Crystal; Symmetry; System; Method; Remark; Result
monoclinic C10H13Cl3CoN4; Cc; -; ML-r2SCAN+rVV10; -; hole effective mass 22.5 m₀
orthorhombic LiGdO2; Pnma; -; ML-HSE06 hybrid DFT; -; high-frequency dielectric constant 3.54
glassy GeSbSe (atomic ratio Ge:Sb:Se = 85:10:5); -; -; ML-r2SCAN meta-GGA; a learned potential made the glass; static dielectric constant 25.6
Cu3Au(111) in contact with paratellurite-type TeO2(100); -; -; ML-r2SCAN+rVV10 with HSE06 band edges; -; φBn 1.79 eV
hexagonal CsNb3Te3; P63/m; -; ML-r2SCAN+rVV10; -; incompressibility 35.5 GPa
tetragonal CuGa2AsTe2; I-4m2; -; ML-r2SCAN meta-GGA; -; shear modulus μ 32.6 GPa
BaBe(PO4)Cl; Cc; -; ML-r2SCAN meta-GGA; -; high-frequency dielectric constant 2.83
crystalline V3Ta gate electrode on a-Al2O3, with 4.5 O/nm² at the interface; -; -; ML-r2SCAN meta-GGA; a learned potential made the glass; ideal work of separation with unrelaxed surfaces 2.49 J/m^2
monoclinic Ba6IrAu3; P21/c; -; ML-r2SCAN meta-GGA; -; incompressibility 22.6 GPa
a-SiO2/a-HfO2 interface with Na–Rb oxide interlayer (cation ratio 75:25); -; -; ML-r2SCAN meta-GGA; "a learned potential made the glass; this method failed a lab check; the HfO2 is largely crystalline"; shift in threshold voltage -1.846 V
orthorhombic La3AgGeSe7 (221) surface; Cmc21; -; ML-r2SCAN+rVV10; -; ionisation energy 5.26 eV
monoclinic MoH10Se15S; C2; -; ML-r2SCAN+rVV10; -; CBM effective mass 2.45 m₀
amorphous Zr21Se79; -; -; ML-r2SCAN+rVV10; a learned potential made the glass; E_form -0.68 eV per atom
LuOCl bilayer; -; -; ML-r2SCAN+rVV10; this method failed a lab check; work of separation 0.295 J/m^2
Ag2YAlHf2Se8; P2221; (120) surface; ML-r2SCAN meta-GGA; -; ionisation energy 5.67 eV
monoclinic SrTa2Mn3Te12; C2/m; -; ML-r2SCAN+rVV10; -; E_f -0.52 eV per atom
HfS2 monolayer contacted by Ag(111); -; -; ML-r2SCAN+rVV10 with HSE06 band edges; this method failed a lab check; φBn 0.24 eV
cubic Os3TlO; Pm-3m; -; ML-DFT (PBEsol); -; intrinsic resistivity at 300 K 26.2 μΩ·cm
TiCu2Al/InP(100); -; -; ML-r2SCAN meta-GGA; -; specific interfacial energy 0.53 J/m^2
chalcopyrite MgSiSb2 (001) surface; -; from the bulk band edges; ML-r2SCAN meta-GGA; -; ionisation energy 5.09 eV
orthorhombic Hf5Se4S6; Pmna; substitutional Al on the Hf site (Al_{Hf}); ML-r2SCAN+rVV10 with HSE06 band edges; further charges may be stable; (0/-) charge transition level above the VBM 0.17 eV
a-SiO2/a-HfO2 interface with Y–Ac oxide interlayer (cation ratio 75:25); -; -; ML-r2SCAN meta-GGA; "a learned potential made the glass; this method failed a lab check; the HfO2 is largely crystalline"; shift in threshold voltage -0.459 V
K3Bi(10-10) deposited on ZnGeN2(010); -; -; ML-r2SCAN+rVV10; this method failed a lab check; work of separation 0.81 J/m^2
Li2GeF6; P321; -; ML-r2SCAN+rVV10; -; E_f -3.02 eV per atom
monoclinic Sr2NdVO6 (011) surface; P21/c; -; ML-r2SCAN meta-GGA; 4f levels left out; ionisation energy 4.42 eV
ScSbSe3; R3m; neutral Se vacancy, Se-rich; ML-r2SCAN+rVV10; -; formation energy 2.11 eV
KYS2(10-14) on a tetragonal BaTiO3(110) substrate; -; -; ML-r2SCAN+rVV10 with HSE06 band edges; -; valence band discontinuity ΔEv (positive if higher in KYS2) 2.03 eV
KPrO2(0001) on a Ca2SiO4(100) substrate; -; -; ML-r2SCAN+rVV10 with HSE06 band edges; 4f levels left out; valence band discontinuity ΔEv (positive if higher in KPrO2) 1.25 eV
tetragonal GaCrPbO6; P42nm; -; ML-r2SCAN meta-GGA; -; predicted bandgap 0.16 eV
interface of Ba0.5Sr0.5TiO3 with NaSbO3, coherently strained to (001)-oriented SrGeO3; -; -; an ML model of a dielectric-dependent hybrid with spin–orbit coupling; this method failed a lab check; conduction band discontinuity ΔEc (positive if higher in NaSbO3) -0.73 eV
interface of In0.3125Al0.6875As0.9375P0.0625 with In0.4375Ga0.5625P, coherently strained to (001)-oriented InP; -; -; ML-HSE06 with spin–orbit coupling; this method failed a lab check; conduction band discontinuity ΔEc (positive if higher in In0.4375Ga0.5625P) -0.30 eV
rhombohedral SrY2ZrO6; R3; -; ML-r2SCAN meta-GGA; -; incompressibility 138 GPa